Machine-learning estimates for real and hypothetical materials (not calculations)

Q: What does ML-r2SCAN+rVV10 give for Ru(0001) deposited on Zn2Al2O5(010) (Ima2)?
A: The minimum atom–atom distance between film and substrate is 2.10 Å.

Q: What does ML-r2SCAN+rVV10 give for Pnma Sb2S3(100) on Pm-3m YbHg(100)?
A: The minimum atom–atom distance between film and substrate is 2.63 Å.

Q: What does ML-r2SCAN+rVV10 give for ZnSnAs2(101) deposited on K3AuO(110)?
A: The minimum atom–atom distance between film and substrate is 2.08 Å.

Task: estimate the ML-r2SCAN+rVV10 result for tetragonal ZrO2(100) deposited on La2Pd2O5(110).
Answer: minimum atom–atom distance between film and substrate 2.14 Å